Machine-learning estimates (not first-principles results)

compound & symmetry & theory & result \\
\hline
LiInGa2SeS4 & I212121, no. 24 & ML-DFT (r2SCAN) & ε∞ 5.30 \\
Ag2AlBiO4 & I-4 & ML-hybrid DFT (HSE06) & ε∞ 4.60 \\
MgAl2TiP4 & Pmn21, no. 31 & ML-DFT (r2SCAN) & ε∞ 8.7 \\
Ba2Na3Ga3Ge8O22 & C2/c, no. 15 & ML-DFT (r2SCAN) & ε∞ 3.17 \\
K4Mn2O7 & C2/m, no. 12 & ML-hybrid DFT (HSE06) & ε∞ 2.89 \\
In2Br5 & Cc & ML-r²SCAN and r²SCAN+rVV10 & ε∞ 3.77 \\
La3NpO7 & P-1, no. 2 & ML-DFT (r2SCAN) & ε∞ 4.54 \\
SnOsO4 & Pna21, no. 33 & ML-DFT (r2SCAN) & ε∞ 10.0 \\
NiFeCrSnO6 & R3, no. 146 & ML-hybrid DFT (HSE06) & ε∞ 4.95 \\
AgCrS2 & P63mc & ML-r²SCAN and r²SCAN+rVV10 & ε∞ 9.6 \\
Sn7SiO16 & Fmmm, no. 69 & ML-DFT (r2SCAN) & r2SCAN high-frequency relative permittivity 4.05 \\
CdAg2GeTeSe2S & Cm & ML-hybrid DFT (HSE06) & ε∞ 7.57 \\
perovskite DyGaO3 & - & ML-r²SCANh & ε∞ 4.03 \\
CaSiAs2S6 & P21/c & ML-DFT (r2SCAN) & ε∞ 5.41 \\
Th3AsN3 & R-3, no. 148 & ML-DFT (r2SCAN) & ε∞ 9.2 \\
Ca2CuVO5 & Cm, no. 8 & ML-r²SCAN+U and HSE06 & ε∞ 4.18 \\